According to ML-r2SCAN+rVV10, TaSn3Cd4Cu8Te8Se8 (space group Imm2) has a bare Drude plasma energy of 1.37 eV.
At the ML-DFT-r2SCAN level, SnAu3 (space group Cmcm) shows a lowest plasmon energy ħω_pl of 10.9 eV.